ML estimates:

Within ML-r2SCAN+rVV10, BaCa4Mg3Bi6 (space group Pmmm) is found to have a mean interband ε2 from 800 to 2500 nm of 1.7.
ScIr<sub>2</sub>W (space group Cmcm, no. 63) was studied in ML-DFT-r2SCAN, where its mean interband ε2 from 800 to 2500 nm equals 30.6.
Within ML-DFT-r2SCAN, Pt9InBi2 (space group P4/mmm) is found to have a mean interband ε2 from 800 to 2500 nm of 26.7.
Ti<sub>7</sub>Si<sub>4</sub>N<sub>13</sub> (space group R-3m, no. 166) was studied in ML-DFT-r2SCAN, where its mean interband ε2 from 800 to 2500 nm equals 7.2.
Within ML-DFT-r2SCAN, Hf5Ti4 (space group P63/mcm) is found to have a mean interband ε2 from 800 to 2500 nm of 42.5.
Sr<sub>4</sub>AuMoN<sub>2</sub> (space group Amm2, no. 38) was studied in ML-DFT-r2SCAN, where its mean interband ε2 from 800 to 2500 nm equals 13.4.
Within ML-DFT-r2SCAN, Ho5Pd2Ag (space group I4/mcm) is found to have a mean interband ε2 from 800 to 2500 nm of 44.0.
Within ML-DFT-r2SCAN, Pt<sub>6</sub>Ag<sub>5</sub>In (space group Immm, no. 71) is found to have a mean interband ε2 from 800 to 2500 nm of 24.2.
Within ML-DFT-r2SCAN, LaTaAuAl<sub>5</sub> (space group Imm2, no. 44) is found to have a mean interband ε2 from 800 to 2500 nm of 35.3.
Within ML-DFT-r2SCAN, Mo<sub>3</sub>Fe<sub>8</sub>Ir (space group P3m1, no. 156) is found to have a mean interband ε2 from 800 to 2500 nm of 58.6.
NiAu<sub>6</sub>Co (space group P4/mmm, no. 123) was studied in ML-DFT-r2SCAN, where its mean interband ε2 from 800 to 2500 nm equals 49.6.
SrMgPt (space group P4/nmm) was studied in ML-DFT-r2SCAN, where its mean interband ε2 from 800 to 2500 nm equals 28.8.
La<sub>6</sub>As<sub>2</sub>V<sub>3</sub>Se (space group C2/m, no. 12) was studied in ML-DFT-r2SCAN, where its mean interband ε2 from 800 to 2500 nm equals 25.7.
Within ML-DFT-r2SCAN, SrAc<sub>2</sub> (space group P-3m1, no. 164) is found to have a mean interband ε2 from 800 to 2500 nm of 35.8.
Within ML-DFT-r2SCAN, MgIrAl<sub>5</sub> (space group P4/mmm, no. 123) is found to have a mean interband ε2 from 800 to 2500 nm of 41.7.
Pu<sub>3</sub>PdF<sub>8</sub> (space group R-3m, no. 166) was studied in ML-DFT-r2SCAN, where its mean interband ε2 from 800 to 2500 nm equals 1.2.
Within ML-DFT-r2SCAN, MgPt4Ge2 (space group P42/mnm) is found to have a mean interband ε2 from 800 to 2500 nm of 34.2.
BaIn<sub>3</sub> (space group Cmcm, no. 63) was studied in ML-DFT-r2SCAN, where its mean interband ε2 from 800 to 2500 nm equals 36.3.
YCu<sub>2</sub>Pd<sub>4</sub>Au<sub>2</sub> (space group P-6, no. 174) was studied in ML-DFT-r2SCAN, where its mean interband ε2 from 800 to 2500 nm equals 39.1.
Zn2PtIn3 (space group P63/mmc) was studied in ML-DFT-r2SCAN, where its mean interband ε2 from 800 to 2500 nm equals 57.5.
NbRuRhAg (space group Pmmm, no. 47) was studied in ML-DFT-r2SCAN, where its mean interband ε2 from 800 to 2500 nm equals 36.1.
Within ML-DFT-r2SCAN, NdZr12 (space group I-4m2) is found to have a mean interband ε2 from 800 to 2500 nm of 54.1.
Within ML-DFT-r2SCAN, MoTcAlB<sub>2</sub> (space group Cmcm, no. 63) is found to have a mean interband ε2 from 800 to 2500 nm of 19.9.
Within ML-DFT-r2SCAN, Sr<sub>2</sub>Ca<sub>2</sub>AlZn<sub>3</sub>Mo (space group P2/m, no. 10) is found to have a mean interband ε2 from 800 to 2500 nm of 32.9.
Within ML-DFT-r2SCAN, CaEuIn (space group Pnma, no. 62) is found to have a mean interband ε2 from 800 to 2500 nm of 26.3.
LaGeMnSi₂ (space group P4/nmm) was studied in ML-DFT-r2SCAN, where its mean interband ε2 from 800 to 2500 nm equals 38.2.
Within ML-r2SCAN+rVV10, La<sub>2</sub>YTiBi<sub>4</sub> (space group P2/m, no. 10) is found to have a mean interband ε2 from 800 to 2500 nm of 14.0.
Within ML-DFT-r2SCAN, Sc<sub>2</sub>Mn<sub>2</sub>Nb<sub>12</sub>Ge<sub>5</sub> (space group I222, no. 23) is found to have a mean interband ε2 from 800 to 2500 nm of 50.1.
Within ML-DFT-r2SCAN, Sc4Ir7Ga6 (space group Im-3m) is found to have a mean interband ε2 from 800 to 2500 nm of 30.7.
HfYSb (space group Pc, no. 7) was studied in ML-DFT-r2SCAN, where its mean interband ε2 from 800 to 2500 nm equals 22.4.
Zr<sub>20</sub>WBi<sub>11</sub> (space group Amm2, no. 38) was studied in ML-DFT-r2SCAN, where its mean interband ε2 from 800 to 2500 nm equals 39.9.
Within ML-DFT-r2SCAN, Mg8PdSn2 (space group Immm) is found to have a mean interband ε2 from 800 to 2500 nm of 33.1.